Formula, Functional, Unrelaxed work of separation W_sep [J/m2]
Td-MoTe2/1L-MoSe2 junction, ML-r2SCAN+rVV10, 0.27
Tl(10-10)/1L-GaS junction, ML-r2SCAN+rVV10, 0.29
Hf(10-10)/1L-PdSe2 junction, ML-r2SCAN+rVV10, 6.21
TaN(100)/1L-GaS junction, ML-r2SCAN+rVV10, 2.09
In(101)/1L-PtSe2 junction, ML-r2SCAN+rVV10, 0.56
NiAl(110)/1L-WS2 junction, ML-r2SCAN+rVV10, 0.58
As(0001)/1L-α-In2Se3 (tetrahedral In down) junction, ML-r2SCAN+rVV10, 0.23
Sb(01-12)/1L-PtSe2 junction, ML-r2SCAN+rVV10, 0.39
monolayer PtSe2 on Fe(110), ML-r2SCAN+rVV10, 1.81
Bi(0001)/1L-GaS junction, ML-r2SCAN+rVV10, 0.21
Pd(110)/1L-Bi2Se3 junction, ML-r2SCAN+rVV10, 2.29
Cr(110)/1L-HfSe2 junction, ML-r2SCAN+rVV10, 1.88